Within ML-r2SCAN, O3Cu4Mg2 [C2/m] is found to have a bare plasma frequency ωpl of 3.12 eV.
Within ML-r2SCAN, Zr4Co4Cu2Pt [P-31m, trigonal] is found to have a bare plasma frequency ωpl of 2.36 eV.
Within ML-HSE06 + spin-orbit coupling, the interface of AlAsSb (Sb fraction 0.125) with InAlAs (In fraction 0.3125) on a (001) In0.25Al0.75As substrate (remark: this method failed a lab check) is found to have a valence-band offset (AlAs0.875Sb0.125 minus In0.3125Al0.6875As) of 0.02 eV.
Within ML-r2SCAN and HSE06, Sr(BF4)F [C2/c] is found to have a static relative permittivity of 4.46.